Approximate values from a learned model for real and hypothetical materials (not first-principles results):

According to ML-r²SCAN, AlCu2Si2PdO8 (space group P-4m2) has an average linear thermal expansivity at T = 300 K of 5.0 ppm/°C.
At the ML-r²SCAN level, Ca4(NH2)4ClF3 (space group Cm) shows a bulk elastic modulus of 35.8 GPa.
According to ML-r2SCAN+U, Sr4VNO8 (space group C2/m) has a CBM effective mass of 7.9 mₑ.
At the ML-r²SCAN level, V5Cr2Fe3Cu5S20 (space group Imma) (remark: without LO-TO splitting) shows an ω_max(Γ) of 405 cm-1.
According to ML-r²SCAN, NaYRuF6 (space group F-43m) (300 K) has a lattice thermal conductivity κ_l in the absence of isotopic disorder of 2.16 W/(m·K).
At the ML-r2SCAN+rVV10 with HSE06 band edges level, the Nb vacancy (V_Nb) in Cs2CuNbS4 (space group P1) (growth conditions giving the lowest defect formation energy) (remark: further charges may be stable) shows a defect formation energy with E_F halfway between the VBM and CBM of 1.57 eV.
At the ML-r2SCAN with HSE06's shift level, amorphous Si0.56Hf0.27Nb0.17O1.153N0.621 (remark: a learned potential made the glass; this method failed a lab check) shows a predicted Tauc gap of 3.50 eV.
At the ML-r2SCAN+rVV10 level, 1L h-BN supported on hafnium(10-10) shows an unrelaxed W_sep of 1.31 J m-2.
According to ML-HSE06, Nd2SO6 (space group Fmm2) (remark: 4f levels left out) has a predicted energy band gap of 6.71 eV.
According to ML-r2SCAN+rVV10 with HSE06 band edges, rhombohedral yttrium oxyfluoride (0001)/cubic gallium phosphide (110) has a valence-band offset (YOF minus GaP) of -2.93 eV.
According to ML-r²SCAN, a crystalline Hf3RuC4/a-HfO2 stack, interfacial oxygen 2 nm⁻² (remark: a learned potential made the glass; this method failed a lab check) has a Φ_m,eff of 4.45 eV.
At the ML-r2SCAN+rVV10 with HSE06 band edges level, cubic lead sulfide (100)/hexagonal tungsten diselenide (0001), fit 2 shows a valence-band offset (PbS minus WSe2) of 0.61 eV.